Estimates for ideal, clean interfaces

ML-predicted r2SCAN+rVV10 predicts that a Cu₃Au(111)/rutile-type TiO₂(100) stack (remark: this method failed a lab check: a work of adhesion's change between two substrates) has a work of separation of 0.76 J/m².
ML-predicted r2SCAN+rVV10 predicts that Pm-3m LuPd(100) on Fm-3m Al(110) has a work of separation of 2.9 J/m².
ML-predicted r2SCAN+rVV10 gives Cu₃Au(100) on top of Si₃Ge(112) [diamond structure (110)] (remark: this method failed a lab check: work of separation) a work of separation of 2.78 J/m².
ML-predicted r2SCAN+rVV10 gives Ti₂O(0001) on top of RuAl(110) a work of separation of 5.2 J/m².
ML-predicted r2SCAN+rVV10 gives bcc W(100) on top of V₃S(110) a work of separation of 6.01 J/m².
ML-predicted r2SCAN+rVV10 predicts that RuAl(110) on top of BiI₃(011̄2) (remark: this method failed a lab check: work of separation) has a work of separation of 1.32 J/m².
ML-predicted r2SCAN+rVV10 gives Sr₂Nb₅O₉(001) on top of Ca₄As₂O(001) (remark: this method failed a lab check: work of separation) a work of separation of 0.94 J/m².
ML-predicted r2SCAN+rVV10 predicts that P63/mmc Zn(0001) on Fm-3m LaBi(100) has a work of separation of 1.09 J/m².
ML-predicted r2SCAN+rVV10 predicts that Im-3m Cs(100) on I41/amd ScVO4(110) (remark: this method failed a lab check: work of separation) has a work of separation of 0.86 J/m².
ML-predicted r2SCAN+rVV10 gives Cmcm Zr3AlN(001) on Im-3m Li(100) a work of separation of 1.76 J/m².
ML-predicted r2SCAN+rVV10 predicts that a Ni(001)/B-terminated HfB₂(0001) stack (remark: this method has passed no lab check, and failed one on pairs that react) has a work of separation of 5.43 J/m².
ML-predicted r2SCAN+rVV10 gives K(110) on Sr2TiO4(001) (K2NiF4 structure) (remark: this method failed a lab check: a work of adhesion's change between two substrates) a work of separation of 0.31 J/m².
ML-predicted r2SCAN+rVV10 gives MnPt(110) on top of Nb₂Se₃(101̄) a work of separation of 1.41 J/m².
ML-predicted r2SCAN+rVV10 gives Pm-3n Nb3Sn(110) on Fd-3m C(110) (remark: this method failed a lab check: work of separation) a work of separation of 5.15 J/m².
ML-predicted r2SCAN+rVV10 predicts that ZnO(101̄0) on top of Li₂Te(111) has a work of separation of 1.01 J/m².
ML-predicted r2SCAN+rVV10 gives a Sb(0001)/C49-type TiSi₂(001) stack (remark: this method has passed no lab check, and failed one on pairs that react) a work of separation of 0.85 J/m².
ML-predicted r2SCAN+rVV10 predicts that NbIr(100) on top of Y₂BiO₂(101) has a work of separation of 2.26 J/m².
ML-predicted r2SCAN+rVV10 gives Co₂FeAl(110) on top of SnF₄(001) (remark: this method failed a lab check: work of separation) a work of separation of 0.65 J/m².
ML-predicted r2SCAN+rVV10 predicts that TiIr₃(111) on top of TiO₂(101) [P4₂/mnm] (remark: this method failed a lab check: work of separation) has a work of separation of 2.22 J/m².
ML-predicted r2SCAN+rVV10 predicts that TiSe₂(0001) on top of Tm(0001) has a work of separation of 3.07 J/m².
ML-predicted r2SCAN+rVV10 gives MnAl(201) on top of MgGeP₂(001) (remark: this method failed a lab check: work of separation) a work of separation of 2.12 J/m².
ML-predicted r2SCAN+rVV10 gives In(110) on top of CdSnAs₂(100) (remark: this method failed a lab check: work of separation) a work of separation of 0.86 J/m².
ML-predicted r2SCAN+rVV10 predicts that Fe₃Al(100) on top of Mg₂Sn(111) (remark: this method failed a lab check: work of separation) has a work of separation of 1.79 J/m².
ML-predicted r2SCAN+rVV10 predicts that LuIr₂(111) on top of CoSn₂(110) has a work of separation of 3.34 J/m².